According to ML-r²SCAN, amorphous W57Ni43 (remark: a learned potential made the glass; the modulus is about 15% above a fully relaxed glass's) has a Young modulus of 197 GPa.
At the ML-r2SCAN+rVV10 level, amorphous Al56Zr22Y22 oxide (remark: a learned potential made the glass) shows a Young modulus of 135 GPa.
At the ML-r2SCAN+rVV10 level, glassy 55.9SnO$_{2}$·24.2In$_{2}$O$_{3}$·19.9WO$_{3}$ (remark: a learned potential made the glass) shows a Young modulus of 104 GPa.
At the ML-r2SCAN+rVV10 level, glassy Sc$_{25}$P$_{12}$N$_{15}$H$_{48}$ (2.153 g/cm3) (remark: a learned potential made the glass) shows a Young modulus of 99 GPa.
According to ML-r2SCAN+rVV10, amorphous Ga41In33Ge26 oxide (remark: a learned potential made the glass) has a Young modulus of 100 GPa.
At the ML-r2SCAN+rVV10 level, glassy 43.1In$_{2}$O$_{3}$·19.5Al$_{2}$O$_{3}$·37.4ZrO$_{2}$ (remark: a learned potential made the glass) shows a Young modulus of 119 GPa.
According to ML-r2SCAN+rVV10, glassy 36.1Ta$_{2}$O$_{5}$·34.6TiO$_{2}$·14.3Bi$_{2}$O$_{3}$·15BaO (remark: a learned potential made the glass) has a Young modulus of 79 GPa.
According to ML-r2SCAN+rVV10, glassy Si$_{0.5}$Mg$_{0.5}$O$_{0.6}$N$_{0.6}$ (remark: a learned potential made the glass) has a Young modulus of 153 GPa.
At the ML-r2SCAN+rVV10 level, glassy Si$_{89}$C$_{11}$ (2.167 g/cm3) (remark: a learned potential made the glass) shows a Young modulus of 114 GPa.
According to ML-r2SCAN+rVV10, glassy 56.5Y$_{2}$O$_{3}$·17.4Al$_{2}$O$_{3}$·26.1SiO$_{2}$ (remark: a learned potential made the glass) has a Young modulus of 111 GPa.
According to ML-r2SCAN+rVV10, amorphous Bi56Ti31Ta13 oxide (remark: a learned potential made the glass) has a Young modulus of 69 GPa.
At the ML-r2SCAN+rVV10 level, glassy La$_{0.54}$Si$_{0.36}$Ca$_{0.1}$O$_{1.185}$N$_{0.296}$ (remark: a learned potential made the glass) shows a Young modulus of 84 GPa.
At the ML-r²SCAN level, melt-quenched amorphous Ni$_{34}$Al$_{29}$Co$_{17}$P$_{20}$ (remark: a learned potential made the glass; the modulus is about 15% above a fully relaxed glass's) shows a Young modulus of 148 GPa.
According to ML-r2SCAN+rVV10, glassy Si$_{10}$B$_{61}$N$_{29}$ (2.432 g/cm3) (remark: a learned potential made the glass) has a Young modulus of 244 GPa.
According to ML-r2SCAN+rVV10, glassy Ti$_{0.85}$B$_{0.15}$O$_{1.086}$N$_{0.559}$ (remark: a learned potential made the glass) has a Young modulus of 147 GPa.
At the ML-r2SCAN+rVV10 level, glassy 45.5TiO$_{2}$·40.9ZrO$_{2}$·13.6La$_{2}$O$_{3}$ (remark: a learned potential made the glass) shows a Young modulus of 114 GPa.